Within ML-r²SCAN, Mg2GeSi2O8 (Pbcn) is found to have an effective mass of holes in the c direction of 6.4 m₀.